Calculated results with some random noise added

{"compound": "ferroelectric orthorhombic HfO2", "system": "Al substituting for Hf with N on the O sublattice as its nearest neighbour", "method": "approximate HSE06", "binding energy (positive if they attract) (Al_Hf(-1) + N_O(+2) → Al_Hf–N_O(+1)) [eV]": 1.57}
{"compound": "In2O3", "system": "+5 state of interstitial As, bixbyite", "method": "approximate HSE06", "remark": "r2SCAN's barrier changed by -0.31 eV from the smaller supercell to the larger, so it may not be converged in the cell's size; In r2SCAN a form with the displaced host atom further from the guest, or the host further rearranged, lies up to 0.2 eV below the lowest compact form", "energy barrier for diffusion (excluding formation) (in all three dimensions) [eV]": 1.45}